Estimates, from a fitted model

For each compound: ML-estimated ε_0; ML-estimated formation enthalpy [eV/atom]; ML-estimated atomic volume Ω [Å³]; ML-estimated thermal conductivity [W/(m K)]
RbNiSe = 9.1 -0.71 26.6 7.3
Ti₀.₉₂Tm₀.₀₈O₁.₉₇ = 44.8 -3.32 11.02 3.5
Be₀.₂₄Mg₀.₇₆O = 9.7 -3.11 8.83 19
RbPrTa2O7 = 45.2 -3.17 14.87 1.5
Li3.12As0.1P0.9O4 (Pnma) = 6.0 -2.65 9.88 3.4
Sr2NiGe2O7 (P-421m) = 9.1 -2.40 14.74 2.4
SrNbBrO₂ = 12.4 -2.69 17.78 2.3
SrZr(BO3)2 = 11.6 -3.23 12.06 4.9
SnV₄S₈ = 14.8 -1.00 18.09 2.0
Ca3WO5F2 = 13.7 -3.25 13.18 1.5
monoclinic MgY₂MoO₆ (P2₁/c) = 16.2 -3.18 11.69 3.8
TaRuO₄ = 27.7 -2.19 11.03 7.3
SmHfNbO₆ = 26.4 -3.50 12.75 2.1
CuGaSbO₅ = 11.2 -1.63 11.22 6.2
GaPbAsO₅ = 17.0 -1.69 13.95 2.2
CoCl6 = 4.15 -0.53 25.9 1.7
CdCS3 = 11.7 -0.28 20.1 1.5
Ca4PrFe3O10 = 20.5 -2.73 12.64 3.7
CsNiH₃ = 8.4 -0.20 15.81 9
Ca₂HfO₄ = 18.3 -3.61 13.21 4.1
orthorhombic InTiNbO₆ (Pbcn) = 31.8 -2.75 11.49 3.7
zinc hydride (ZnH₂) = 9.0 0.04 11.14 5.0
YK₂O₄ = 9.3 -2.15 17.12 1.8
AsNO = 7.7 -0.47 14.89 12
Mn₃Mg₂S₈ = 12.4 -1.00 19.19 2.4
Cs4Fe2S5 = 8.6 -1.16 32.2 1.2
LiTi₂BiO₆ = 78 -2.65 11.69 1.8
Gd₁.₇₅Y₀.₂₅O₃ = 14.1 -3.81 15.56 4.2
MgCu2H6Pb5S3O21 = 11.6 -1.43 12.26 1.3
CsAl(CN)₄ = 4.05 -0.17 21.8 2.2
AgTa₀.₂₄Nb₀.₇₆O₃ = 239 -2.10 12.23 1.3
TbYbO3 = 20.6 -3.82 13.67 3.4